Estimates, from a fitted model

We study Th3O8, whose ML-estimated formation enthalpy is -3.5 eV/atom.